ML estimates for materials that may not exist (not first-principles results)

[ML-r²SCAN with HSE06's shift] amorphous Ge52Se31Te17 (remark: a learned potential made the glass; this method failed a lab check): predicted Tauc optical gap = 0.55 eV
[ML-r²SCAN with HSE06's shift] non-crystalline 90.1GeO2-9.9Al2O3 (mol%) (remark: a learned potential made the glass; this method failed a lab check): predicted Tauc optical gap = 4.67 eV